Estimates for ideal, clean interfaces

## orthorhombic tungsten ditelluride (001)/rhombohedral CaGa2As2(10-14)
estimated r²SCAN+rVV10 results
remark: this method failed a lab check: work of separation
work per unit area to separate the interface into two free surfaces: 0.4 J m⁻²

## CuAu(101) on VN(001) (rock salt structure)
estimated r²SCAN+rVV10 results
remark: this method has passed no lab check, and failed one on pairs that react
reversible work per unit area to separate the interface into two free surfaces: 1.5 J m⁻²

## B1 potassium iodide (100)/hexagonal aluminum nitride (10-10)
estimated r²SCAN+rVV10 results
work per unit area to separate the interface into two free surfaces: 0.8 J m⁻²

## sulvanite-type copper tantalum telluride (110)/monoclinic zinc pyrovanadate (110)
estimated r²SCAN+rVV10 results
work per unit area to separate the interface into two free surfaces: 0.5 J m⁻²

## face-centered cubic rhodium(110)/tetragonal MnIr(112)
estimated r²SCAN+rVV10 results
work per unit area to separate the interface into two free surfaces: 5.8 J m⁻²

## hexagonal tungsten mononitride (10-10)/orthorhombic platinum tetrafluoride (100)
estimated r²SCAN+rVV10 results
remark: this method failed a lab check: work of separation
work per unit area to separate the interface into two free surfaces: 1.3 J m⁻²

## zinc(0001) on a Mo-terminated CuAl2-type dimolybdenum boride (001) substrate
estimated r²SCAN+rVV10 results
remark: this method has passed no lab check, and failed one on pairs that react
reversible work per unit area to separate the interface into two free surfaces: 3.3 J m⁻²

## orthorhombic BiTi8O7(010)/tetragonal lanthanum oxyfluoride (100)
estimated r²SCAN+rVV10 results
remark: this method failed a lab check: work of separation
work per unit area to separate the interface into two free surfaces: 1.1 J m⁻²